## silver strontium indium selenide (AgSrInSe3) [I-42d]
ML-r2SCAN+rVV10 results
bulk modulus K: 43.2 GPa

## NiSi6Te6 [C2/c]
ML-r2SCAN+rVV10 results
bulk modulus K: 39.9 GPa